Estimates for ideal, clean interfaces

| Compound | Functional | Remark | Interfacial work of separation [J m⁻²] |
|---|---|---|---|
| Fm-3m TiN(100) on P42/mnm ZnSb2O6(100) | estimated r²SCAN+rVV10 | this method failed a lab check: work of separation | 2.64 |
| film of P2₁/c Pd₇Se₂(10-1) on P4₂/nmc HfO₂(100) | estimated r²SCAN+rVV10 | this method failed a lab check: work of separation | 1.23 |
| Fm-3m NiSi2(111) on Fm-3m Al(100) | estimated r²SCAN+rVV10 | - | 1.84 |
| film of R-3c LaCuO₃(01-12) on I4/mmm Ba₂HfS₄(001) | estimated r²SCAN+rVV10 | this method failed a lab check: work of separation | 1.18 |
| film of Pm-3m CuAu₃(110) on R-3m MgAl₂Se₄(0001) | estimated r²SCAN+rVV10 | this method failed a lab check: work of separation | 0.55 |
| orthorhombic perovskite-type SrSnO₃(001) with a Na(110) overlayer | estimated r²SCAN+rVV10 | this method failed a lab check: a work of adhesion's change between two substrates | 1.7 |
| film of Pm-3m YMg(111) on P6₃/mmc Mg(10-10) | estimated r²SCAN+rVV10 | - | 1.72 |
| P63/mmc Na3P(0001) on P-3m1 Ac2O3(0001) | estimated r²SCAN+rVV10 | - | 0.54 |
| film of P2₁/c MoO₂(10-1) on C2/m MgV₂O₆(001) | estimated r²SCAN+rVV10 | this method failed a lab check: work of separation | 0.37 |
| Fm-3m Ni(111) on Fm-3m ZrB12(111) | estimated r²SCAN+rVV10 | - | 5.31 |
| film of P6₃/mmc Ru(0001) on R-3m Y₂C(0001) | estimated r²SCAN+rVV10 | - | 3.66 |
| Cmmm Ta5B6(010) on Cmcm TiSi2(001) | estimated r²SCAN+rVV10 | - | 4.09 |
| film of P2₁/m PbTi₃O₇(001) on P-3m1 Sm₂O₂S(0001) | estimated r²SCAN+rVV10 | - | 1.86 |
| film of P-62m TaN(10-11) on R-3m CaCN₂(01-12) | estimated r²SCAN+rVV10 | this method failed a lab check: work of separation | 1.13 |
| Fm-3m Ag(100) on Pm-3m YB6(111) | estimated r²SCAN+rVV10 | - | 1.48 |
| film of C2/m TaTe₂(20-1) on P6₃/mmc Ta₃AlC₂(0001) | estimated r²SCAN+rVV10 | - | 1.74 |
| Pnma SrRuO3(100) on I-42d CuInS2(110) | estimated r²SCAN+rVV10 | this method failed a lab check: work of separation | 1.29 |
| film of Fm-3m Rh(100) on Im-3m W(111) | estimated r²SCAN+rVV10 | - | 5.51 |
| CuPd(110) on MgO(110) (rock salt structure) | estimated r²SCAN+rVV10 | this method failed a lab check: a work of adhesion's change between two substrates | 2.01 |
| film of Im-3m Na(110) on P6₃/mcm Y₅Ge₃(10-10) | estimated r²SCAN+rVV10 | - | 0.96 |
| film of Fd-3m La₂Hf₂O₇(110) on Pnma YF₃(010) | estimated r²SCAN+rVV10 | - | 0.79 |
| film of R-3c CaCO₃(10-14) on R-3m MgCN₂(01-12) | estimated r²SCAN+rVV10 | - | 0.93 |
| film of Pm-3m TiIr₃(110) on R-3c Ni₃C(10-14) | estimated r²SCAN+rVV10 | - | 4.97 |
| film of Fm-3m YSe(100) on P-3m1 Hf₂N₂S(01-11) | estimated r²SCAN+rVV10 | this method failed a lab check: work of separation | 0.76 |
| film of P6/mmm NbAu₂(10-10) on Fd-3m ZrW₂(110) | estimated r²SCAN+rVV10 | - | 5.6 |
| film of Fm-3m Ir(110) on R-3m AgInO₂(01-12) | estimated r²SCAN+rVV10 | this method failed a lab check: work of separation | 2.03 |
| film of P6/mmm YSi₂(11-20) on P4/mbm YB₄(100) | estimated r²SCAN+rVV10 | - | 2.93 |
| film of P6₃/m Ti₃Se₄(10-10) on Fddd TiSi₂(111) | estimated r²SCAN+rVV10 | - | 1.52 |
| film of Pm-3n Mo₃Si(100) on Im-3m Ta(110) | estimated r²SCAN+rVV10 | - | 4.78 |
| film of P2₁/c SrBiO₃(10-1) on F-43m AlSb(110) | estimated r²SCAN+rVV10 | - | 2.32 |
| film of P4/mbm Hf₃Si₂(110) on Ibam V₆Si₅(010) | estimated r²SCAN+rVV10 | - | 4.44 |
| film of P-62m Pd₂Ge(11-21) on Pm-3n Cr₃Si(110) | estimated r²SCAN+rVV10 | - | 3.98 |